Estimates for ideal, clean interfaces

We ran ML-predicted r2SCAN+rVV10 on a film of ThO2(110) on Bi2GeO5(100) and found that its work of separation is 1.22 J/m².
When P63/mmc Sr(0001) on I41/a CaMoO4(001) is calculated with ML-predicted r2SCAN+rVV10 (remark: this method failed a lab check: work of separation), the work of separation is 1.04 J/m².
We ran ML-predicted r2SCAN+rVV10 on a film of BPO4(100) on YBO3(100) and found that its work of separation is 0.85 J/m².
We ran ML-predicted r2SCAN+rVV10 on a film of FePd(101) on Rb2HgO2(001) (remark: this method failed a lab check: work of separation) and found that its work of separation is 0.46 J/m².
We ran ML-predicted r2SCAN+rVV10 on a film of LaSF(001) on CdBr2(0001) [4H polytype] and found that its work of separation is 0.21 J/m².
We ran ML-predicted r2SCAN+rVV10 on Fm-3m NdSb(100) on F-43m HfPdSn(100) (remark: this method failed a lab check: work of separation) and found that its work of separation is 2 J/m².
When Al(111)/V-terminated V2AlC(0001) is calculated with ML-predicted r2SCAN+rVV10 (remark: this method has passed no lab check, and failed one on pairs that react), the work of separation is 4.38 J/m².
When a film of AlB2(0001) on In(110) is calculated with ML-predicted r2SCAN+rVV10, the work of separation is 1.26 J/m².
We ran ML-predicted r2SCAN+rVV10 on a film of ZrB12(110) on In4Te3(010) (remark: this method failed a lab check: work of separation) and found that its work of separation is 0.93 J/m².
When a film of NiSi2(110) on Ga(111) is calculated with ML-predicted r2SCAN+rVV10, the work of separation is 1.55 J/m².
When Pm-3m HoHg(110) on I41md NbP(101) is calculated with ML-predicted r2SCAN+rVV10, the work of separation is 2.84 J/m².
When a film of V2AlC(10-10) on cubic GeTe(100) is calculated with ML-predicted r2SCAN+rVV10 (remark: this method failed a lab check: work of separation), the work of separation is 1.14 J/m².